ML-r²SCAN+rVV10 with HSE06 band edges gives Pt(001) on V2O5(001) (shcherbinaite structure) an electron barrier of 0.51 eV.
ML-PBE0 gives monoclinic SnTiO₄ (P2/c) an energy of formation of -2.44 eV/atom.
ML-r²SCAN gives the Li_Na–Na_Li double antisite in orthorhombic CuLi₂Na₂RbO₃ (Pmn2₁) (charge: 0) an energy to exchange two nearby atoms of 0.21 eV.
ML-HSE06 on a learned potential's paths gives Lu migration by the vacancy mechanism in LuVO4 (I41/amd) (charge: 3, path: the easiest) a migration barrier of 2.35 eV.
ML-DD-RSH-CAM gives Se at the Te position in tetragonal AlInCu₂Te₄ (I4̄2m) (remark: further charges may be stable) a transition level above valence band (0/-1) of 1.51 eV.
ML-r²SCAN+rVV10 gives Ti₉Se₂(010)/Cu(100), coincidence cell 2 (remark: this method failed a lab check) a work of separation of 2.50 J/m².
ML-r²SCAN+U gives Zn3Te3(AsO4)4 (P21/c) a mean electron mass of 2.23 m_e.
an ML model of a dielectric-dependent hybrid + SOC gives the interface of β-Sc₂O₃ with β-Al₁.₂₅In₀.₂₅Ga₀.₅O₃, (2̄01) orientation, at the in-plane lattice constant of β-In₀.₂₅Ga₁.₇₅O₃ (remark: this method failed a lab check) an electron barrier from the first layer into the second of -0.54 eV.
ML-r²SCAN predicts that crystalline MoAlC₂ deposited on a-ZrO₂ (remark: a learned potential made the glass; this method failed a lab check) has an effective work function of 3.83 eV.
ML-r²SCAN with HSE06's shift predicts that a-Nb₂₁.₄Ba₁₂.₆O₆₆ (remark: a learned potential made the glass; this method failed a lab check) has a predicted Tauc gap of 4.65 eV.
ML-r²SCAN+rVV10 with HSE06 band edges gives the Gd₂O₃(110)/SrIn₂P₂(101̄0) heterojunction (remark: 4f levels left out) a valence offset (film less substrate) of -3.79 eV.
ML-HSE06 + SOC predicts that the interface of Ge with Zn₀.₉₃₇₅Mg₀.₀₆₂₅S₀.₃₁₂₅Se₀.₆₈₇₅, (110) orientation, at the in-plane lattice constant of Si₀.₇₅Ge₀.₂₅ (remark: this method failed a lab check) has an electron barrier from the first layer into the second of 0.09 eV.